Wherever a method is named below, the value is a machine-learned estimate of what it would give, not a calculation or measurement. Some random noise has been added.

Applied to a single Zr interstitial at the interface between RhGe and Ge(001) (remark: an idealized interface), ML-predicted r2SCAN gives the dopant segregation energy (best interface site relative to the semiconductor interior, negative if the interface is preferred) as about -3.0 eV.
Applied to one Ti atom in an interstitial position placed at the Pt-on-Ge(110) interface (remark: an idealized interface), ML-predicted r2SCAN gives the segregation energy per dopant atom as -3.2 eV.
Entry for a single Au interstitial at the junction of Er3Si5 and Si(110) (remark: an idealized interface): ML-predicted r2SCAN energy of segregation (dopant at the optimal interface site minus dopant in the semiconductor) = -3.5 eV.
ML-predicted r2SCAN puts the segregation energy (energy change on moving the dopant from inside the semiconductor to its most stable interface site) for an interface between HfRu and Si(110) containing an interstitial Na atom (remark: an idealized interface) at about -1.16 eV.
Entry for the Mg_Si substitutional defect at the plane of contact between Mo3Ga and Si(110) (remark: an idealized interface): ML-predicted r2SCAN segregation energy (minimum dopant energy over interface sites minus its energy within the semiconductor) = -3.29 eV.
Within the ML-predicted r2SCAN approximation, the bulk-to-interface transfer energy (dopant energy at the best interface site minus that in the semiconductor) for Bi at a site normally held by Si where amorphous Ti0.8Si0.2O2 meets SiGe(001) (remark: an idealized interface; a learned potential made the glass) takes the value -0.1 eV.
Applied to the Si_Ge substitutional defect at the Ge(111) face beneath a layer of Pd2Si (remark: an idealized interface), ML-predicted r2SCAN gives the solute segregation energy (energy with the dopant at its preferred interface site less that with it in the semiconductor) as about -0.4 eV.
